Rough figures, taken from calculations and perturbed at random

Q: What does approximate HSE06 give for interstitial N in 4H-SiC (P63mc) (remark: N_i can rearrange into a lower defect)?
A: The transition level above valence band (+1/0) is 0.91 eV.

Task: estimate the approximate HSE06 result for a fluorine–calcium defect pair (FO–CaHf) in baddeleyite-type hafnium oxide (remark: at or just beyond a band edge in HSE06).
Answer: transition level above valence band (-1/-2) 5.62 eV

Q: What does approximate HSE06 give for a vacancy–nitrogen defect pair (VAl–NO) in α-alumina (remark: N_O–v_Al(+2) can rearrange into a lower defect; N_O–v_Al can rearrange into a lower defect; v_Al can rearrange into a lower defect)?
A: The binding energy (positive if they attract) (N_O(+2) + v_Al(0) → N_O–v_Al(+2)) is 5.79 eV.

Q: What does approximate HSE06 give for a magnesium–chlorine defect pair (MgGa–ClO) in beta-gallium oxide (C2/m, monoclinic)?
A: The binding energy (positive if they attract) (between neutral defects) is 3.88 eV.

Task: estimate the approximate HSE06 result for interstitial lithium (Li_i) diffusion in fluorite-type calcium fluoride (q = +1).
Answer: migration barrier (in all three dimensions) 0.99 eV

Q: What does approximate HSE06 give for Ge on La's site next to interstitial H in hexagonal La2O3 (P-3m1) (remark: the host may rearrange around Ge_La–H_i(-2); some electrons of Ge_La–H_i(-3) may be the host's own; the host may rearrange around Ge_La–H_i(-3))?
A: The transition level above valence band (-2/-3) is 5.72 eV.

Q: What does approximate HSE06 give for fluorine at an interstitial site (F_i) in m-zirconia (remark: F_i(+1) can rearrange into a lower defect; the host may rearrange around F_i(0); F_i can rearrange into a lower defect)?
A: The transition level above valence band (+1/0) is 0.79 eV.

Q: What does approximate HSE06 give for a lithium–gold defect pair (Li_i–Au_Si) in diamond cubic silicon (Fd-3m, cubic)?
A: The binding energy (positive if they attract) (Fermi level at mid-gap) is 0.53 eV.

Q: What does approximate HSE06 give for a nitrogen–germanium defect pair (N_i–Ge_Ga) in wurtzite gallium nitride?
A: The transition level above valence band (+1/0) is 2.01 eV.